Estimates, from a fitted model

Each compound, then its ML-estimated volume per atom [Å³]
LiO0.26Fe0.74 | 12.06
barium zirconium chloride BaZrCl6 | 27.8
Br8Li6V | 22.0
Cs4GeIrNb2O10 | 18.59
KOAs7 | 25.5
BeNd2S5Sr | 21.4
Sm3Sb4Pt2.8Ni4.2 (space group C2/m) | 18.60
europium iridium oxide EuIrO3 | 12.00
Gd4Cl6O (space group P63mc, no. 186) | 24.2
SbWO4 | 13.81
Rb5AlPCO4F (space group P212121) | 20.7
K2ScHf2O6F | 14.34
V2Pd6Pt3Pb3 | 16.36
Pb0.4417Ba0.1472Cd0.292Sr0.119F2 | 15.72
potassium nickel selenide K2NiSe10 | 27.3
Cs2WO2F4 | 19.35